Machine-learning estimates, not calculations

* TlAgTe(101) covered by BaCu2O2(100): ML-r2SCAN+rVV10 work of separation W_sep 0.82 J/m^2
* Pd3Sn(100) covered by YPt2(111): ML-r2SCAN+rVV10 work of separation W_sep 3.87 J/m^2